Properties predicted by machine learning for real and hypothetical materials (not first-principles results):

1. Zr8GaCu2Ag (No. 139): ML-PBEsol shear modulus G 44.4 GPa